Predictions of a model fitted to DFT for materials that may not exist:

ML-r2SCAN with HSE06 band edges run on SrV₂O₆ (strontium metavanadate) [C2/m, no. 12], oxygen interstitial (Oᵢ) (remark: further charges may be stable) finished: (1+/0) donor level above the valence band = 1.7 eV
ML-DFT-r2SCAN run on interface between Pb₃Sc and amorphous Al₂O₃ (remark: a learned potential made the glass) finished: rigid work of separation = 0.9 J/m²
ML-DFT-r2SCAN run on MgAl [Pm-3m], neutral Al vacancy, Al-rich finished: formation energy = 0.4 eV
ML-r2SCAN on a learned potential's paths run on Sc2O3 [Ia-3], O migration by the vacancy mechanism, charge: -2, path: the easiest finished: migration energy barrier = 1.0 eV
ML-DFT-r2SCAN run on CoRh₅Zn₄ [P1̄, no. 2] finished: compression modulus = 202 GPa
ML-r2SCAN+U run on LaCrTeO₆ [P3̄1c, no. 163], Cr_Te + Te_Cr antisite pair, charge: 0 finished: defect formation energy E_form of a closely spaced antisite pair = 2.5 eV
ML-DFT-r2SCAN run on Cs12SrMo2O7 [P1] finished: predicted electronic band gap = 0.0 eV
ML-r2SCAN with hybrid band edges run on amorphous Ti₀.₈Tm₀.₂O₁.₆₃N₀.₁₈/4H-SiC interface (remark: a learned potential made the glass; this method failed a lab check; 4f levels left out) finished: CBO (barrier for electrons) = -0.6 eV
ML-DFT-r2SCAN run on Ca₃RuSnP₄ [P2₁2₁2, no. 18] finished: predicted electronic band gap = 0.1 eV
ML-r2SCAN with HSE06 band edges run on KAlSiO₄ [P6₃, no. 173], oxygen monovacancy (V_O), in the growth that favours it most (remark: further charges may be stable) finished: midgap formation energy = 1.2 eV
ML-DFT-r2SCAN run on interface between Al₃Be and amorphous ZrO₂ (remark: a learned potential made the glass) finished: rigid work of separation = 2.3 J/m²
an ML model of a dielectric-dependent hybrid with spin–orbit coupling run on β-(Al₀.₂₅Ga₀.₇₅)₂O₃–β-(Al₀.₆₂₅Ga₀.₃₇₅)₂O₃ heterointerface on β-Al₀.₅In₀.₂₅Ga₁.₂₅O₃(2̄01) (remark: this method failed a lab check) finished: conduction band step from β-Al₀.₅Ga₁.₅O₃ to β-Al₁.₂₅Ga₀.₇₅O₃ = 0.7 eV